Estimated by a model fitted to DFT

[ML-estimated DFT-HSE06] monoclinic Ga2O3, Y–Be complex (Y_{Ga}–Be_{i}): complex binding energy (isolated defects minus complex) for Y_{Ga}[0] + Be_{i}[2+] ⇌ (Y_{Ga}–Be_{i})[2+] = 0.09 eV
[surrogate DFT-HSE06] wurtzite GaN in P63mc, Sn–N complex (Sn_{Ga}–N_{i}): complex binding energy (isolated defects minus complex) for Sn_{Ga}[1+] + N_{i}[0] ⇌ (Sn_{Ga}–N_{i})[1+] = -0.13 eV
[ML-estimated DFT-r2SCAN] ZrO2 in P42/nmc, O-vacancy-assisted migration of O-site N, tetragonal, charge state -1: migration barrier = 2.29 eV
[estimated DFT-r2SCAN] SiC in P63mc, Si-vacancy-assisted migration of Si-site Na, 4H, charge state -2: migration barrier = 3.77 eV
[surrogate DFT-HSE06] BN in F-43m, P on B's site next to Re on B's site (remark: shallow levels aren't counted): (1−/0) acceptor level above the valence band = 5 eV
[ML-DFT-HSE06] ZrSiO4 in I41/amd, Fe–H complex (Fe_{Zr}–H_{i}): complex binding energy (isolated defects minus complex) for neutral pair from neutral constituents = 5.27 eV
[surrogate DFT-HSE06] anatase TiO2 in I41/amd, Ba–Mo complex (Ba_{Ti}–Mo_{Ti}) (remark: shallow levels aren't counted): (2+/3+) triple donor level above the valence band = 0.73 eV
[surrogate DFT-HSE06] rhombohedral perovskite LaAlO3, Be–Lu complex (Be_{Al}–Lu_{La}): complex binding energy (isolated defects minus complex) for neutral pair from neutral constituents = 0.03 eV
[surrogate DFT-HSE06] w-AlN, Zn–Zn complex (Zn_{Al}–Zn_{Al}): complex binding energy (isolated defects minus complex) for Zn_{Al}[0] + Zn_{Al}[0] ⇌ (Zn_{Al}–Zn_{Al})[0] = 0.17 eV
[ML-estimated DFT-HSE06] α-quartz SiO2, Cu–S complex (Cu_{Si}–S_{O}) (remark: shallow levels aren't counted): (3−/2−) triple acceptor level above the valence band = 5.58 eV
[estimated DFT-HSE06] zinc-blende ZnTe, Nb–Ni complex (Nb_{Zn}–Ni_{i}): complex binding energy (isolated defects minus complex) for Nb_{Zn}[0] + Ni_{i}[0] ⇌ (Nb_{Zn}–Ni_{i})[0] = 0.3 eV
[ML-estimated DFT-HSE06] β-Si3N4, C–Sn complex (C_{N}–Sn_{Si}) (remark: shallow levels aren't counted): (1−/0) acceptor level above the valence band = 2.06 eV
[ML-DFT-HSE06] zinc-blende ZnS, Be–Hf complex (Be_{Zn}–Hf_{Zn}): complex binding energy (isolated defects minus complex) for Be_{Zn}[0] + Hf_{Zn}[1+] ⇌ (Be_{Zn}–Hf_{Zn})[1+] = 0.2 eV
[surrogate DFT-HSE06] alpha-Al2O3, Lu–Cu complex (Lu_{Al}–Cu_{i}): complex binding energy (isolated defects minus complex) for neutral pair from neutral constituents = 0.65 eV
[surrogate DFT-HSE06] zinc-blende InP in F-43m, N–Na complex (N_{P}–Na_{i}): complex binding energy (isolated defects minus complex) for N_{P}[0] + Na_{i}[1+] ⇌ (N_{P}–Na_{i})[1+] = -0.01 eV
[ML-estimated DFT-r2SCAN] C in Fd-3m, C-vacancy-assisted migration of C-site Br, diamond-cubic, charge state 0: migration barrier = 8.71 eV
[ML-estimated DFT-HSE06] hexagonal GeO2, Y–Ni complex (Y_{Ge}–Ni_{i}) (remark: shallow levels aren't counted): (1−/0) acceptor level above the valence band = 3.72 eV
[ML-predicted DFT-HSE06] diamond cubic Si in Fd-3m, Pd on Si's site next to interstitial Co (remark: shallow levels aren't counted): (0/1+) donor level above the valence band = 0.48 eV
[estimated DFT-HSE06] bixbyite In2O3 in Ia-3, Ca on In's site next to Ca on In's site: complex binding energy (isolated defects minus complex) for Ca_{In}[0] + Ca_{In}[0] ⇌ (Ca_{In}–Ca_{In})[0] = 0.9 eV
[ML-predicted DFT-HSE06] InGaZnO4 in P2/m, Be on In's site next to Ga on Zn's site, an ordered alloy: complex binding energy (isolated defects minus complex) for Fermi level at the conduction band minimum = 0.45 eV
[surrogate DFT-HSE06] ordered Hf0.5Zr0.5O2 in Pc, B–C complex (B_{Hf}–C_{Hf}), chemically ordered alloy: complex binding energy (isolated defects minus complex) for B_{Hf}[0] + C_{Hf}[0] ⇌ (B_{Hf}–C_{Hf})[0] = 1.2 eV
[surrogate DFT-HSE06] cubic Sc2O3 in Ia-3, Ag–Cd complex (Ag_{Sc}–Cd_{Sc}) (remark: shallow levels aren't counted): (1−/0) acceptor level above the valence band = 1.22 eV
[ML-DFT-HSE06] zinc-blende GaP, N–Y complex (N_{P}–Y_{Ga}): complex binding energy (isolated defects minus complex) for N_{P}[0] + Y_{Ga}[0] ⇌ (N_{P}–Y_{Ga})[0] = 0.61 eV
[ML-DFT-HSE06] romarchite (SnO), C–vacancy complex (C_{O}–v_{O}) (remark: shallow levels aren't counted): (0/4+) transition level below the conduction band = 0.34 eV
[ML-estimated DFT-r2SCAN] CoSi2 in Fm-3m, interstitial He diffusion, fluorite-type: migration barrier = 0.32 eV
[ML-predicted DFT-HSE06] zinc-blende GaAs, Al–O complex (Al_{Ga}–O_{As}) (remark: shallow levels aren't counted): (1−/1+) transition level above the valence band = 0.89 eV
[ML-estimated DFT-HSE06] BeO in P63mc, interstitial Cr diffusion, wurtzite, charge state +3: migration barrier = 2.26 eV
[surrogate DFT-HSE06] zinc-blende GaSb in F-43m, Al on Ga's site next to interstitial C: complex binding energy (isolated defects minus complex) for neutral pair from neutral constituents = 0.37 eV
[ML-estimated DFT-HSE06] SnO2 in P42/mnm, interstitial vanadium diffusion, rutile, charge state +2: migration barrier = 1.01 eV
[surrogate DFT-HSE06] molybdenite (MoS2) in P63/mmc, Al–Cu complex (Al_{Mo}–Cu_{Mo}): complex binding energy (isolated defects minus complex) for Al_{Mo}[1−] + Cu_{Mo}[0] + h⁺ ⇌ (Al_{Mo}–Cu_{Mo})[0] = 0.71 eV
[ML-estimated DFT-r2SCAN] YOF in R-3m, interstitial As diffusion, rhombohedral, charge state -1: migration barrier = 1.18 eV
[ML-estimated DFT-HSE06] zinc-blende Si0.5Ge0.5, pair made of a La dopant on a Si site and vanadium at an interstitial site, chemically ordered alloy: complex binding energy (isolated defects minus complex) for La_{Si}[0] + vanadium_{i}[1+] ⇌ (La_{Si}–vanadium_{i})[1+] = 0.95 eV